Surrogate-model predictions

With surrogate r2SCAN+rVV10, we obtain for a P3̄m1 MgCl₂ (0001)/Fd3̄m MgRh₂O₄ (111) junction a W_sep of 0.52 J m⁻².
With surrogate r2SCAN+rVV10, we obtain for Fm-3m Ag(111) on P63/mcm Mn5Ge3(10-10) a W_sep of 1.91 J m⁻².
Calculations on a Fm3̄m ThP (100)/Fd3̄m TiW (100) [bcc (100)] junction with surrogate r2SCAN+rVV10 yield a W_sep of 2.48 J m⁻².
Calculations on Tl(0001) on OsB2(210) (ruthenium diboride structure) with surrogate r2SCAN+rVV10 (remark: this method has passed no lab check, and failed one on pairs that react) yield a W_sep of 1.56 J m⁻².
Calculations on a Pbca PdSe₂ (001)/C222₁ BaNb₂O₆ (001) junction with surrogate r2SCAN+rVV10 yield a W_sep of 0.33 J m⁻².
With surrogate r2SCAN+rVV10, we obtain for an Im3̄m Cr (110)/Pm3̄n W (110) junction a W_sep of 4.61 J m⁻².
Calculations on a F4̄3m ZnTe (110)/R3̄m CuRhO₂ (101̄4) junction with surrogate r2SCAN+rVV10 yield a W_sep of 1.05 J m⁻².
With surrogate r2SCAN+rVV10, we obtain for a P6₃/mmc Co (101̄1)/Fm3̄m LaBi (100) junction a W_sep of 2.06 J m⁻².
With surrogate r2SCAN+rVV10, we obtain for a Pm3̄n Nb₃Sn (110)/I4/m Zr₅Te₄ (100) junction a W_sep of 1.95 J m⁻².
With surrogate r2SCAN+rVV10, we obtain for an I4₁md NbP (001)/Cmcm CaTi₂O₄ (001) junction a W_sep of 2.54 J m⁻².
Calculations on a Fd3̄m LaRu₂ (100)/Pnma Ca₂GeO₄ (010) junction with surrogate r2SCAN+rVV10 (remark: this method failed a lab check: work of separation) yield a W_sep of 1.54 J m⁻².
With surrogate r2SCAN+rVV10, we obtain for a P6₃/mmc Mg (101̄0)/R3̄c Ga₂O₃ (101̄1) junction (remark: this method failed a lab check: work of separation) a W_sep of 2.43 J m⁻².
Calculations on a Cmcm CrB (111)/P4mm PbTiO₃ (100) junction with surrogate r2SCAN+rVV10 (remark: this method failed a lab check: work of separation) yield a W_sep of 1.49 J m⁻².
With surrogate r2SCAN+rVV10, we obtain for a P6/mmm YSi₂ (101̄1)/Fm3̄m Pd (111) junction a W_sep of 3.8 J m⁻².
With surrogate r2SCAN+rVV10, we obtain for a C2/m CuAl (001)/I4/mmm Ca₄P₂O (001) junction (remark: this method failed a lab check: work of separation) a W_sep of 1.69 J m⁻².
Calculations on a Fd3̄m Ge (110)/P4₃2₁2 Cu₂S (100) junction with surrogate r2SCAN+rVV10 yield a W_sep of 1.16 J m⁻².
With surrogate r2SCAN+rVV10, we obtain for a Fd3̄m HfW₂ (110)/Pm3̄m TmAu (100) junction a W_sep of 3.91 J m⁻².
Calculations on Pbcn MgTe2O5(001) on R3m GeTe(11-20) with surrogate r2SCAN+rVV10 yield a W_sep of 0.35 J m⁻².
Calculations on a Fm3̄m HgPo (110)/I4/mmm TiGa₃ (112) junction with surrogate r2SCAN+rVV10 yield a W_sep of 1.42 J m⁻².
Calculations on a Pm3̄m PdCu₃ (100)/Im3̄m Nb (100) junction with surrogate r2SCAN+rVV10 yield a W_sep of 3.77 J m⁻².
With surrogate r2SCAN+rVV10, we obtain for a Cmcm YGe₃ (021)/R3̄ CaSnF₆ (112̄0) junction (remark: this method failed a lab check: work of separation) a W_sep of 0.75 J m⁻².
With surrogate r2SCAN+rVV10, we obtain for a P4/nmm BiOF (001)/Pnma CaTiO₃ (010) junction a W_sep of 1.53 J m⁻².
With surrogate r2SCAN+rVV10, we obtain for a P2₁/c Pt₅Se₄ (001)/Fd3̄m C (111) junction (remark: this method failed a lab check: work of separation) a W_sep of 2.17 J m⁻².
With surrogate r2SCAN+rVV10, we obtain for P63/mmc Zr(10-11) on Pm-3m ZrIr3(111) a W_sep of 4.92 J m⁻².
Calculations on a Cmcm ZrTe₅ (010)/P4/mmm PdHg (110) junction with surrogate r2SCAN+rVV10 yield a W_sep of 0.66 J m⁻².
With surrogate r2SCAN+rVV10, we obtain for a Fm3̄m Al (111)/Fd3̄m ZnGa₂O₄ (111) junction (remark: this method failed a lab check: work of separation) a W_sep of 2.69 J m⁻².
Calculations on a P6₃/mmc Ru (0001)/R3̄m HgIn (101̄4) junction with surrogate r2SCAN+rVV10 yield a W_sep of 2.61 J m⁻².
Calculations on a P6/mmm YSi₂ (112̄0)/Fm3̄m LaH₂ (111) junction with surrogate r2SCAN+rVV10 yield a W_sep of 1.9 J m⁻².
Calculations on a Pnna BiNbO₄ (010)/P3̄m1 Ba₅Nb₄O₁₅ (0001) junction with surrogate r2SCAN+rVV10 yield a W_sep of 0.84 J m⁻².
With surrogate r2SCAN+rVV10, we obtain for an I4₁md TaP (101)/Fm3̄m PbS (100) junction (remark: this method failed a lab check: work of separation) a W_sep of 1.73 J m⁻².
Calculations on Fd-3m LiZn(110) on Pnma CaTiO3(100) with surrogate r2SCAN+rVV10 (remark: this method failed a lab check: work of separation) yield a W_sep of 1.19 J m⁻².
Calculations on a P3̄m1 PtSe₂ (0001)/P6₃/mmc GaSe (0001) junction with surrogate r2SCAN+rVV10 (remark: this method failed a lab check: work of separation) yield a W_sep of 0.33 J m⁻².